Output of a DFT surrogate for real and hypothetical materials (not calculations)

Task: estimate the ML-r2SCAN+rVV10 with HSE06 band edges result for the tetragonal MoSi₂(101)/trigonal MgCl₂(0001) contact (remark: this method failed a lab check).
Answer: n-SBH 2.9 eV

Q: What does ML-r2SCAN+rVV10 give for LiAgCr₂S₄ (Fd-3m, cubic)?
A: The E_form is -1.0 eV per atom.

Q: What does ML-r2SCAN give for a dilute Cu impurity in Re (P6₃/mmc, hexagonal)?
A: The solution enthalpy referenced to the pure solute element is 0.7 eV.

Task: estimate the ML-r2SCAN result for a film of TiZn₃ on AlP(001).
Answer: interfacial energy per unit area (γ_int) 0.6 J/m^2

Q: What does ML-HSE06 + spin-orbit coupling give for the Ga₀.₈₁₂₅Al₀.₁₈₇₅N/In₀.₀₆₂₅Al₀.₀₆₂₅Ga₀.₈₇₅N interface on ZnO(0001) (remark: this method failed a lab check)?
A: The conduction-band offset (In₀.₀₆₂₅Al₀.₀₆₂₅Ga₀.₈₇₅N minus Al₀.₁₈₇₅Ga₀.₈₁₂₅N) is -0.3 eV.

Q: What does ML-HSE06 + spin-orbit coupling give for In0.5Al0.5As0.75Sb0.25/In0.125Al0.875Sb on GaSb(001) (remark: this method failed a lab check)?
A: The valence-band offset (In₀.₅Al₀.₅As₀.₇₅Sb₀.₂₅ minus In₀.₁₂₅Al₀.₈₇₅Sb) is -0.3 eV.

Task: estimate the ML-r2SCAN with HSE06's shift result for a-Si-Sr-Zr-O-N (cation ratio Si:Sr:Zr = 44:29:27, N/(N+O) = 0.35) (remark: a learned potential made the glass; this method failed a lab check).
Answer: estimated Tauc bandgap Eg 3.9 eV

Task: estimate the ML-r2SCAN result for SrIrIn₆ (Pmma, orthorhombic).
Answer: E_form -0.4 eV per atom

Task: estimate the ML-r2SCAN+rVV10 result for CoAl(110)/CaF₂(110) (remark: this method failed a lab check).
Answer: work of separation 0.5 J/m^2

Task: estimate the ML-r2SCAN result for Lu₆CSe (P-31c, trigonal) (remark: without LO-TO splitting).
Answer: ω_max(Γ) 390 cm⁻¹

Q: What does ML-r2SCAN+rVV10 with HSE06 band edges give for Imma NiFe2O4(100) [spinel (110)] on P3121 GeO2(10-11)?
A: The valence-band offset (NiFe₂O₄ minus GeO₂) is 2.5 eV.

Q: What does ML-r2SCAN give for NbVPt₄ (Pmmm, orthorhombic)?
A: The electron-phonon resistivity at 300 K is 19 uOhm cm.

Q: What does ML-r2SCAN+rVV10 give for Y3Ag3HfTe8 (R-3m)?
A: The me* is 0.6 m_e.

Q: What does ML-r2SCAN with HSE06 band edges give for F incorporated on the O sublattice in Y₄Sc₃TlIr₄O₁₉ (I-4, tetragonal) (remark: further charges may be stable)?
A: The ε(+/0) − Ev is 1.3 eV.

Task: estimate the ML-r2SCAN+rVV10 result for SnGeTe2 (P21/c).
Answer: me* 0.26 m_e

Task: estimate the ML-r2SCAN result for the a-ZrO₂–crystalline ZnC interface, with 2 O/nm² at the interface (remark: a learned potential made the glass).
Answer: ideal work of separation with unrelaxed surfaces 2.8 J/m^2

Task: estimate the ML-r2SCAN result for Mg and U on each other's sites in Ca2MgUS6 (P21/c) (charge: 0).
Answer: E_f (close antisite pair) 1.6 eV

Task: estimate the ML-r2SCAN result for ScAg₃ (Fm-3m, cubic).
Answer: plasma frequency 5.1 eV

Q: What does ML-RPBE give for Zr₄Nb₈SiTe₂As₃(0001) (R-3m, rhombohedral)?
A: The E_ads of OH (RPBE) is -1.7 eV.

Task: estimate the ML-r2SCAN+rVV10 result for PtThSe₂ (P3m1, trigonal).
Answer: shear modulus G 15 GPa

Q: What does ML-r2SCAN+U give for Sr₂MoO₄ (Pbca, orthorhombic)?
A: The me* is 2.5 m_e.

Task: estimate the ML-r2SCAN+rVV10 result for NaCr₂S₄(001) (P2/m, monoclinic).
Answer: work function φ 2.8 eV

Q: What does ML-r2SCAN give for Re on AlSb(001)?
A: The interfacial energy per unit area (γ_int) is 1.4 J/m^2.

Task: estimate the ML-r2SCAN result for Hf13C16 (I-42m).
Answer: estimated band gap Eg 0.0 eV

Q: What does ML-r2SCAN give for the (100) surface of Y3Th6In2Sb4Ru (P4/mbm)?
A: The work function φ is 3.5 eV.

Q: What does ML-r2SCAN+rVV10 give for Sb(0001) on OsB2(210) (ruthenium diboride structure) (remark: this method failed a lab check)?
A: The work of separation is 1.2 J/m^2.

Q: What does ML-r2SCAN with hybrid band edges give for monolayer WSe₂ covered by a-Zr₀.₉Ti₀.₁O₂ (remark: a learned potential made the glass; this method failed a lab check)?
A: The conduction-band offset (Zr₀.₉Ti₀.₁O₂ minus WSe₂) is 0.8 eV.

Task: estimate the ML-r2SCAN+U+rVV10 result for Cs2MnCl6 (Fm-3m).
Answer: mh* 2.8 m_e

Q: What does ML-r2SCAN give for Ti₅N₇ (P4/mmm, tetragonal)?
A: The plasma frequency is 3.1 eV.

Q: What does ML-r2SCAN with HSE06 band edges give for a film of NbCrN on Si(110), with B segregation (remark: this method failed a lab check)?
A: The n-SBH is 0.5 eV.

Q: What does ML-r2SCAN give for FeAl₅Ga₂ (P4/mmm, tetragonal)?
A: The bulk modulus is 95 GPa.

Q: What does ML-RPBE give for Bi₃PtN₄(0001) (P-6m2, hexagonal)?
A: The adsorption energy of atomic chlorine at the GGA-RPBE level is -0.7 eV.